Values estimated by a neural network for possibly hypothetical materials (not first-principles results).

crystal  functional  remark  electron barrier from the first layer into the second [eV]
In0.1875Al0.8125As/In0.5625Al0.4375P on Al0.8125Ga0.1875As(001)  ML-HSE06+SOC  this method failed a lab check  0.00
Hg0.0625Cd0.75Mg0.1875Se0.3125Te0.6875/Hg0.3125Mg0.6875Se0.25Te0.75 on MgSe0.1875Te0.8125(110)  ML-HSE06+SOC  this method failed a lab check  0.13
SiSn (9.375% Sn)/ZnMgS (87.5% Zn) heterostructure, strained to GaAs (001)  ML-HSE06+SOC  this method failed a lab check  0.39
ZnO/InGaN (12.5% In) heterostructure, strained to GaN (0001)  ML-HSE06+SOC  this method failed a lab check  0.00